Estimates, from a fitted model

# ML-estimated band gap [electronvolts]; ML-estimated formation enthalpy [eV/atom]; ML-estimated thermal conductivity k [W/(m K)]; ML-estimated Debye temperature θ_D [K]; ML-estimated bulk modulus [GPa]
tetragonal Eu(AgSe)2 (I41/amd, No. 141) | 1.48, -1.0, 0.82, 170, 49.5
Na2Sr(CO3)2 | 6.08, -2.2, 1.43, 390, 49.6
TeCu2S3 | 1.32, -0.19, 1.80, 260, 51
Ba0.94Cd0.06F2 | 9.43, -4.1, 3.19, 280, 57
RbErZnSe3 | 2.54, -1.6, 1.19, 190, 29.6
K2FeHf3Se8 | 1.03, -1.4, 0.88, 170, 29.5
Tl2CoHg2Br8 | 2.66, -0.73, 0.289, 100, 16.7
Ga2S1.72Te1.28 | 2.16, -0.77, 2.27, 240, 37.7
triclinic Tl4Si3.5Sn1.5Te12 (P-1, No. 2) | 0.78, -0.25, 0.395, 130, 19.2
Sr0.425Ca0.075TaO3 | 3.84, -3.2, 2.42, 430, 146
Al2Ge3(SbS5)2 | 2.17, -0.65, 1.30, 250, 24.7
RbBaInSe3 | 2.68, -1.5, 0.81, 160, 21.7
Sn0.07Te0.15Pb0.85Se0.93 | 0.27, -0.45, 0.64, 160, 43.9
TiTlCdCu3S6 | 1.36, -0.68, 0.88, 250, 60
MgY2V0.1Si1.9O7F2 | 3.75, -3.6, 3.19, 580, 139
CsLaZnS3 | 3.54, -1.8, 0.92, 200, 26.6